## Al6YLa2As9 (C2/m, #12)
ML-r²SCANh results
remark: without LO-TO splitting
highest phonon wavenumber at q = 0 (without LO–TO splitting): 406 cm-1

## Co3ZnSe4 (P3)
ML-r2SCAN meta-GGA results
remark: without LO-TO splitting
highest phonon wavenumber at q = 0 (without LO–TO splitting): 248 cm-1